Surrogate-model predictions

Q: What does ML-HSE06 give for a nearest-neighbor Feᵢ–Niᵢ pair in wurtzite ZnO (remark: shallow levels aren't counted)?
A: The transition level above valence band (+1/0) is 2.49 eV.

Task: estimate the ML-predicted HSE06 result for a pair made of a sodium interstitial defect and a boron substitutional on zinc in zinc telluride (space group F-43m) (remark: shallow levels aren't counted).
Answer: transition level above valence band (+2/0) 1.61 eV

Task: estimate the estimated HSE06 result for a nearest-neighbor Al_Sn–Sr_Sn pair in alpha-SnO (space group P4/nmm) (remark: shallow levels aren't counted).
Answer: transition level above valence band (+1/-1) 0.31 eV

Task: estimate the estimated HSE06 result for a nearest-neighbor Ca_Al–Nᵢ pair in corundum (Al₂O₃) (remark: shallow levels aren't counted).
Answer: transition level above valence band (+2/+1) 0.88 eV

Task: estimate the ML-estimated HSE06 result for a nearest-neighbor V_Hf–Feᵢ pair in HfO₂ (space group Pca2₁) (remark: shallow levels aren't counted).
Answer: transition level above valence band (-3/-4) 4.94 eV

Q: What does ML-estimated HSE06 give for Na on Zn's site next to a vacancy of Zn in zinc-blende ZnSe (space group F-43m) (remark: shallow levels aren't counted)?
A: The transition level above valence band (-1/-2) is 1.09 eV.

Task: estimate the ML-predicted HSE06 result for Lu on Al's site next to a vacancy of Al in zinc-blende AlAs (space group F-43m) (remark: shallow levels aren't counted).
Answer: transition level above valence band (-1/-2) 1.07 eV

Q: What does estimated HSE06 give for a nearest-neighbor Na_Zr–V_O pair in monoclinic ZrO₂ (space group P2₁/c) (remark: shallow levels aren't counted)?
A: The transition level above valence band (+2/+1) is 0.43 eV.

Task: estimate the ML-predicted HSE06 result for a nearest-neighbor Al_Ge–Nᵢ pair in Ge-I (remark: shallow levels aren't counted).
Answer: transition level above valence band (0/-1) 0.72 eV

Q: What does ML-estimated HSE06 give for a nearest-neighbor Te_Si–Zn_C pair in 3C-SiC (remark: shallow levels aren't counted)?
A: The transition level above valence band (+2/+1) is 0.25 eV.

Q: What does ML-predicted HSE06 give for a nearest-neighbor Sb_Ge–Cᵢ pair in argutite (GeO₂) (remark: shallow levels aren't counted)?
A: The transition level above valence band (+2/+1) is 2.39 eV.

Q: What does ML-predicted HSE06 give for a nearest-neighbor Si_Al–Crᵢ pair in rhombohedral LaAlO₃ (remark: shallow levels aren't counted)?
A: The transition level above valence band (+2/+1) is 3.87 eV.

Task: estimate the surrogate HSE06 result for a nearest-neighbor Be_Si–Oᵢ pair in beta-Si₃N₄ (remark: shallow levels aren't counted).
Answer: transition level above valence band (0/-1) 1.01 eV

Q: What does ML-HSE06 give for a nearest-neighbor Lu_In–Nᵢ pair in bixbyite In₂O₃ (space group Ia3̄) (remark: shallow levels aren't counted)?
A: The transition level above valence band (+2/+1) is 1.29 eV.

Q: What does ML-HSE06 give for Ga on As's site next to Mg on Ga's site in zinc-blende GaAs (space group F-43m) (remark: shallow levels aren't counted)?
A: The transition level above valence band (-1/-2) is 1.11 eV.

Q: What does ML-estimated HSE06 give for a nearest-neighbor C_O–Kᵢ pair in ordered Hf₀.₅Zr₀.₅O₂ (space group Pc) (ordered alloy phase) (remark: shallow levels aren't counted)?
A: The transition level above valence band (+1/-1) is 2.95 eV.

Q: What does ML-predicted HSE06 give for Ti on W's site next to a vacancy of W in 2H-WS2 (space group P63/mmc) (remark: shallow levels aren't counted)?
A: The transition level above valence band (-2/-3) is 1.34 eV.

Q: What does ML-predicted HSE06 give for a nearest-neighbor O_Si–Sc_Si pair in ZrSiO₄ (space group I4₁/amd) (remark: shallow levels aren't counted)?
A: The transition level above valence band (0/-1) is 2.34 eV.

Task: estimate the ML-predicted HSE06 result for a nearest-neighbor Hf_Ti–Na_Ti pair in anatase (TiO₂) (remark: shallow levels aren't counted).
Answer: transition level above valence band (-1/-3) 1.47 eV

Q: What does ML-estimated HSE06 give for a nearest-neighbor Mg_Ga–Si_O pair in β-Ga₂O₃ (remark: shallow levels aren't counted)?
A: The transition level above valence band (+1/0) is 3.14 eV.

Task: estimate the surrogate HSE06 result for Ge on C's site next to a vacancy of C in C (space group Fd-3m) (remark: shallow levels aren't counted).
Answer: transition level above valence band (+1/0) 0.3 eV

Q: What does ML-HSE06 give for a nearest-neighbor W_Be–Coᵢ pair in wurtzite BeO (space group P6₃mc) (remark: shallow levels aren't counted)?
A: The transition level above valence band (-3/-4) is 9.43 eV.

Task: estimate the ML-predicted HSE06 result for Sb on Si's site next to interstitial Fe in zinc-blende SiGe (space group F-43m) (an ordered alloy) (remark: shallow levels aren't counted).
Answer: transition level above valence band (+2/+1) 0.16 eV

Q: What does ML-estimated HSE06 give for a nearest-neighbor Siᵢ–Siᵢ pair in diamond cubic Si (space group Fd3̄m) (remark: shallow levels aren't counted)?
A: The transition level above valence band (+1/0) is 0.37 eV.